{"compound": "(001) triclinic Fr4B9S9 surface", "space_group": "P-1, #2", "system": "from the bulk band edges", "method": "ML-HSE06 hybrid DFT", "ionization potential [eV]": 5.11}
{"compound": "(010) monoclinic Al3H4Br5 surface", "space_group": "C2/c, #15", "method": "ML-r2SCAN meta-GGA", "γ_surf [J m⁻²]": 0.06}
{"compound": "junction between SrHfO3 and CaSnO3 (substrate: AgNbO3(001))", "method": "an ML model of a dielectric-dependent hybrid + SOC", "remark": "this method failed a lab check", "conduction-band edge of CaSnO3 above that of SrHfO3 [eV]": -1.68}
{"compound": "La3Sc2At5Se2S3", "space_group": "P-4", "method": "ML-r2SCAN+rVV10", "estimated bandgap [eV]": 1.90}
{"compound": "(010) orthorhombic Ba9Cu15Si7 surface", "space_group": "Amm2, #38", "method": "ML-r2SCAN meta-GGA", "work function [eV]": 2.45}
{"compound": "BeMo2O4", "space_group": "P-1", "method": "ML-r2SCAN+U", "effective mass of electrons [m_0]": 3.8}
{"compound": "monoclinic AgBi2Ba3O7", "space_group": "P2/m, #10", "method": "ML-HSE06 hybrid DFT", "ΔH_f [eV atom⁻¹]": -1.71}
{"compound": "triclinic NiFeZr3Cr17Se39", "space_group": "P1, #1", "method": "ML-r2SCAN meta-GGA", "incompressibility [GPa]": 39.6}